Approximate values from a learned model for real and hypothetical materials:

H_{i} in monoclinic BaAgP [Cm] (in the growth that favours it most) was studied in ML-r²SCAN with HSE06 band edges (remark: further charges may be stable), where its formation energy with the Fermi level at midgap equals 0.91 eV.

a-Hf36.5Y2.3O30.6N30.6 was studied in ML-r²SCAN+rVV10 (remark: a learned potential made the glass), where its density equals 9.83 g/cm^3.